Surrogate-model predictions

Compound & Case & Method & Binding energy evaluated at mid-gap [eV] \\
\hline
ferroelectric orthorhombic HfO2 & Si substituting for Hf next to a single Lu atom replacing Hf & estimated HSE06 & 0.28 \\